Estimates from a network trained on simulations for possibly hypothetical materials (not simulated directly)

1. Na2AuO2 [I4/mmm]: ML-r2SCAN spectral width of the indefinite-permittivity range 0.86 eV
2. La2PtAl [P2_1/m]: ML-r2SCAN spectral width of the indefinite-permittivity range 0.00 eV
3. MoIr3 [P-6m2]: ML-r2SCAN spectral width of the indefinite-permittivity range 0.00 eV
4. Mg3ZrGa12 [P4/mmm]: ML-r2SCAN spectral width of the indefinite-permittivity range 0.00 eV
5. V5FeTi4 [I4/mmm]: ML-r2SCAN spectral width of the indefinite-permittivity range 0.00 eV
6. Sr2Cu4CP3 [P-4m2]: ML-r2SCAN spectral width of the indefinite-permittivity range 0.03 eV
7. VCoPd [Cmcm]: ML-r2SCAN spectral width of the indefinite-permittivity range 0.00 eV
8. YW2Au4Si4 [Immm]: ML-r2SCAN spectral width of the indefinite-permittivity range 0.00 eV
9. CaUAuZn [P4mm]: ML-r2SCAN spectral width of the indefinite-permittivity range 0.00 eV
10. TiMnCr6N5 [P4mm]: ML-r2SCAN spectral width of the indefinite-permittivity range 0.01 eV
11. Ba9Mg2Ag6Au [R-3m]: ML-r2SCAN spectral width of the indefinite-permittivity range 0.00 eV
12. ordered Ba0.5Ca0.5Cu5 [Pmmm]: ML-r2SCAN spectral width of the indefinite-permittivity range 0.00 eV
13. La2Au4AlSn3 [P-4m2]: ML-r2SCAN spectral width of the indefinite-permittivity range 0.00 eV
14. Sc2Mn7ZnRh10 [P3m1]: ML-r2SCAN spectral width of the indefinite-permittivity range 0.00 eV
15. Ca3Fe4Co2Sn3C3 [P4/mmm]: ML-r2SCAN spectral width of the indefinite-permittivity range 0.00 eV
16. Ca5Mg2Al5Cu [P4/mmm]: ML-r2SCAN spectral width of the indefinite-permittivity range 0.00 eV